Properties predicted by machine learning for materials that may not exist (not simulated directly):

[ML-DD-RSH-CAM with spin-orbit coupling] monoclinic Sc2Ge2Se7 (C2, monoclinic): predicted band gap = 2.18 eV
[ML-r2SCAN] Sc2Ni2Zn (Immm), neutral Sc vacancy, Sc-rich: defect formation energy = 2.76 eV